Estimates, from a fitted model

Each compound, then its ML-estimated formation enthalpy [eV/at.]
V4Mg is 0.08
NaY(TeO4)2 is -1.93
Ga₀.₅₆Fe₁.₄₄O₃ is -1.84
Rb₂AlH₅ is -0.30
R3̄ ZrMgO₃ is -3.50
CsCdBr₂.₉₈F₀.₀₂ is -1.56
YbW is 0.16
HfW is -0.06
Mn₂TlFe₃Cu₄Se₁₀ is -0.43
SrSn3 is -0.49
ZnSbBrO₂ is -1.42
RbNdF₄ is -3.96
Y₂Sb is -1.01
Rb₃NaCr₂Sn₂Br₁₄ is -1.30
CaRh5 is -0.13
Cd2H2WSCl6 is -0.95